At the ML-r2SCAN+rVV10 level, boron arsenide (110)/potassium hydride (110), lattice match 4 shows an interfacial dipole of 2.73 eV.

According to ML-r2SCAN+rVV10, rubidium hydride (110)/t-HfO₂(001), lattice match 2 has an interfacial dipole of -2.79 eV.